Estimated by a model fitted to DFT

Formula & Symmetry & System & Functional & Migration barrier [eV] \\
\hline
ordered zinc-blende Si$_{0.5}$Ge$_{0.5}$ & F-43m & vanadium diffusing interstitially, triply positive & ML-predicted r²SCAN & 1.3 \\
rhombohedral YOF & R-3m & Sn diffusing interstitially, net charge +4 & ML-estimated r²SCAN & 2.44 \\
4H-SiC & P6$_3$mc & Mn diffusing interstitially, singly positive & ML-HSE06 & 2.95 \\
diamond-cubic Ge & Fd-3m & I–vacancy pair moving on the Ge sublattice, singly negative & ML-predicted r²SCAN & 1.45 \\
zinc-blende BN & F-43m & Pd diffusing interstitially, net charge 0 & estimated r²SCAN & 0.98 \\
GaAs & F-43m & C migration by the vacancy mechanism, zinc-blende, on As's site, paired with a vacancy of As, charge +2 & ML-HSE06 & 2.35 \\
GeO2 & P3121 & Se migration by the interstitial mechanism, α-quartz, charge 0 & estimated r²SCAN & 1.02 \\
anatase TiO$_2$ & I4$_1$/amd & Y–vacancy pair moving on the Ti sublattice, net charge -5 & ML-predicted HSE06 & 2.32 \\
corundum Al$_2$O$_3$ & R-3c & Ni diffusing interstitially, singly positive & ML-predicted r²SCAN & 2.07 \\
orthorhombic NiSi & Pnma & W–vacancy pair moving on the Si sublattice & ML-r²SCAN & 1.86 \\
ZnSe & F-43m & Be migration by the interstitial mechanism, zinc-blende, charge 0 & estimated r²SCAN & 0.75 \\
rhombohedral LaAlO$_3$ & R-3c & Cd diffusing interstitially, doubly positive & ML-r²SCAN & 1.2 \\
wurtzite GaN & P6$_3$mc & Cl–vacancy pair moving on the N sublattice, triply positive & ML-HSE06 & 4 \\
rhombohedral LiTaO$_3$ & R3c & Sc diffusing interstitially, singly positive & ML-estimated HSE06 & 1.64 \\
orthorhombic YF$_3$ & Pnma & Pd diffusing interstitially, net charge 0 & ML-HSE06 & 0.75 \\
InGaZnO4 & P2/m & P migration by the interstitial mechanism, ordered crystalline, charge -1 & ML-estimated HSE06 & 0.97 \\